ML estimates for real and hypothetical materials:

Compound  Symmetry  Case  Method  Remark  Result
orthorhombic Li2Mg2S3O12  Pbcn, No. 60  C-on-O substitution  ML-r²SCAN with HSE06 band edges  further charges may be stable  E(+/0) - E_VBM 3.55 eV
Ta2B(101) on AlN(11-20), fit 3  -  -  ML-r²SCAN+rVV10 with HSE06 band edges  this method failed a lab check  electron injection barrier 2.40 eV
rhombohedral BiLa2N  R-3m, No. 166  -  ML-r²SCAN+rVV10  -  heat of formation -1.35 eV atom⁻¹
amorphous Sb29Si71  -  -  ML-r²SCAN+rVV10  a learned potential made the glass  density ρ 4.13 g/cm³
trigonal SrBa3Ge2O8  P-3m1, No. 164  -  ML-r2SCAN meta-GGA  -  hole eff. mass 5.8 m_e
monoclinic WRb4S5 (0 1 3) surface  P21/m, No. 11  -  ML-r²SCAN+rVV10  -  ionization potential 3.83 eV
Ca8Sr15CoP16  P1  (010) surface  ML-r2SCAN meta-GGA  -  surface formation energy 0.70 J/m^2
CoSi(100)/MgSe(100) stack, fit 2  -  -  ML-r²SCAN+rVV10  this method failed a lab check  work of separation 0.95 J/m^2
Li2CaBeCuAgCl8  Imma  -  ML-r2SCAN meta-GGA  without LO-TO splitting  highest Γ-point phonon frequency 562 cm-1
triclinic Pa3Na2KP6O24  P-1, No. 2  -  ML-r2SCAN meta-GGA  -  predicted band gap E_g 3.11 eV
tetragonal PtSe  P42/mmc, No. 131  -  ML-r2SCAN meta-GGA  -  α_V/3 at 300 K 4.8 ppm/°C
MoN on α-Ga2O3(0001)  -  -  ML-r²SCAN with HSE06 band edges  this method failed a lab check  electron injection barrier 1.21 eV
orthorhombic Ta21Ti3TeP8Pt7  Cmcm, No. 63  -  ML-r2SCAN meta-GGA  -  heat of formation -0.78 eV atom⁻¹
trigonal SnBiCsCl6  P312, No. 149  -  ML-r²SCAN+rVV10  -  conduction-band effective mass 1.03 m_e
Ti3AlN(100) on Y2SiO5(20-1)  -  -  ML-r²SCAN+rVV10 with HSE06 band edges  this method failed a lab check  electron injection barrier 1.68 eV
orthorhombic CuNiMnGe2  Pmma, No. 51  -  ML-r2SCAN meta-GGA  -  intraband plasma frequency 3.42 eV
cubic Al  Fd-3m, No. 227  dilute Ta impurity  ML-r2SCAN meta-GGA  -  solution enthalpy referenced to the pure solute element -0.54 eV
CrTiNbO6  P312  -  ML-r2SCAN meta-GGA  -  conduction-band effective mass 1.71 m_e
rhombohedral CrAlF6  R-3, No. 148  -  ML-r²SCAN+U  without LO-TO splitting  highest Γ-point phonon frequency 676 cm-1
rhombohedral Tb3Ge9B36C  R3m, No. 160  -  ML-r2SCAN meta-GGA  -  electronic part of the relative permittivity (ε_el) 9.9
orthorhombic Ni3PtLa3  Imm2, No. 44  -  ML-r2SCAN meta-GGA  -  intraband plasma frequency 3.00 eV
Hg0.125Zn0.875S0.5625Te0.4375/AlAs0.625Sb0.375 on AlAs0.125Sb0.875(110)  -  -  ML-HSE06 with spin–orbit coupling  this method failed a lab check  conduction band discontinuity ΔE_c (positive if higher in AlAs0.625Sb0.375) 0.62 eV
monoclinic Ca3Li4NF7  P21/m, No. 11  -  ML-r²SCANh  without LO-TO splitting  highest Γ-point phonon frequency 623 cm-1
triclinic PtIrGe6S2  P-1, No. 2  -  ML-r2SCAN meta-GGA  -  predicted band gap E_g 0.00 eV
monoclinic GaBa2CN  P21/m, No. 11  Ba vacancy defect  ML-r²SCAN+rVV10 with HSE06 band edges  further charges may be stable  E(0/−) - E_VBM 0.18 eV
orthorhombic NaI·H2O  Pmma, No. 51  -  ML-r²SCAN+rVV10 and HSE06  -  low-frequency dielectric constant 5.77
Sc2BeSiTeSe3  Cm  -  ML-r²SCAN+rVV10  -  heat of formation -1.19 eV atom⁻¹
amorphous silicon-boron (71 at.% Si and 29 at.% B)  -  -  ML-r2SCAN meta-GGA  a learned potential made the glass  formation energy relative to the pure elements 0.25 eV atom⁻¹
TiAl(101) on SrTiO3(110)  -  -  ML-r²SCAN+rVV10 with HSE06 band edges  this method failed a lab check  electron injection barrier 0.04 eV
amorphous Ga0.37Zr0.22In0.22Al0.19O1.61  -  -  ML-r²SCAN+rVV10  a learned potential made the glass  formation energy relative to the pure elements -2.57 eV atom⁻¹
TbVSi4  Cmmm  -  ML-r2SCAN meta-GGA  -  plasma energy ħω_p (r2SCAN) 2.38 eV
O-terminated diamond(001) with a ScP overlayer  -  -  ML-r²SCAN with HSE06 band edges  this method failed a lab check  electron injection barrier 3.48 eV